Surrogate-model predictions for possibly hypothetical materials (not first-principles results).

orthorhombic KLiSe (No. 62); ML-DFT-r2SCAN; electronic permittivity by r2SCAN 3.75
monoclinic La₂MnS₄ (No. 14); ML-DFT-HSE06; electronic permittivity 6.19
MnSr2O5 (Cmcm); ML-PBEsol+U; electronic permittivity 6.53
hexagonal LaSc₃Se₆O₂₄ (No. 186); ML-DFT-r2SCAN; electronic permittivity 2.83
Ba2Cd2Te3Se (C2); ML-r²SCAN and r²SCAN+rVV10; electronic permittivity 6.53
natrite (sodium carbonate); ML-DFT-HSE06; electronic permittivity 2.22
NZP-type SrZr₄(PO₄)₆; ML-DFT-r2SCAN; electronic permittivity 2.89
triclinic NbSb₃O₇ (No. 1); ML-DFT-r2SCAN; electronic permittivity by r2SCAN 5.19
Hf15IO32 (P1); ML-DFT-r2SCAN; electronic permittivity 4.83
monoclinic Sr₂FeUO₆ (No. 14); ML-r²SCAN+U and HSE06; electronic permittivity 4.31
double perovskite LiNd₂OsO₆; ML-DFT-r2SCAN; electronic permittivity 5.18
orthorhombic ordered Hg₀.₅Zn₀.₅Se (No. 31); ML-r²SCAN and r²SCAN+rVV10; electronic permittivity 9.1